These calculated values have been blurred a little, so none is exact

Formula, Symmetry, System, Theory, Remark, Result
wurtzite GaN, P63mc, carbon replacing a nitrogen atom, approximate HSE06, the host may rearrange around C_N(+3), ε(+3/+1) − E_V 0.17 eV
monoclinic Ga2O3, -, complex of substitutional Li on the Ga sublattice and Li in place of one Ga atom, approximate HSE06, -, "0/-1 level, VBM-referenced 1.97 eV"
GeO2, P3121, "indium migration by the interstitial mechanism, α-quartz, charge +1", approximate r2SCAN, "The lowest form's or the saddle's largest moves, in the smaller cell and then in HSE06, add up to over 0.8 Å, so HSE06's value is less sure", migration barrier (along [0 0 1]) 0.3 eV
zinc-blende GaP, -, O replacing a P atom, approximate HSE06, -, ε(0/-1) referenced to the valence band edge 1.32 eV
m-HfO2, -, complex of substitutional Ca on the Hf site and N at a site normally held by O at nearest-neighbour separation, approximate HSE06, -, +1/0 level relative to the VBM 2.04 eV
wurtzite AlN, -, S_N substitutional defect adjacent to a single O atom replacing N, approximate HSE06, -, binding energy for E_F pinned at mid-gap -0.49 eV
Al2O3, C2/m, "migration of interstitial Ta, θ-phase, charge +5", approximate r2SCAN, "r2SCAN's barrier changed by +0.77 eV from the smaller supercell to the larger, so it may not be converged in the cell's size; In r2SCAN a form with the displaced host atom further from the guest, or the host further rearranged, lies up to 0.3 eV below the lowest compact form; The r2SCAN search in 240 sites also met a path whose top is at only about 2.1 eV", migration barrier (along [0 1 0]) 2.52 eV
zinc-blende GaAs, -, In_Ga-O_As complex, approximate HSE06, -, binding energy at E_F = the valence band's top -0.02 eV
BeO, -, "+1 state of the Ag interstitial, wurtzite", approximate HSE06, "In r2SCAN a form with the displaced host atom further from the guest, or the host further rearranged, lies up to 0.2 eV below the lowest compact form", migration barrier (within the (0 0 1) plane) 0.67 eV
HfZrO4, Pc, "complex of aluminum at a hafnium site and tantalum in place of one hafnium atom, an ordered alloy", approximate HSE06, some electrons of Al_Hf–Ta_Hf(-5) may be the host's own; Al_Hf–Ta_Hf(-5) may not be converged; some electrons of Ta_Hf(-4) may be the host's own, binding energy for Al_Hf(-1) + Ta_Hf(-4) → Al_Hf–Ta_Hf(-5) -0.56 eV
monoclinic ZrO2, -, Ga-on-Zr substitution paired with substitutional Ti on the Zr site at nearest-neighbour distance, approximate HSE06, the host may rearrange around Ga_Zr–Ti_Zr(+1); the host may rearrange around Ga_Zr–Ti_Zr(+2), +2/+1 ionization level above the VBM 0.24 eV
zincite (ZnO), -, Cl on O's site next to Sn on Zn's site, approximate HSE06, -, binding energy (positive if they attract) (Fermi level at mid-gap) -1.16 eV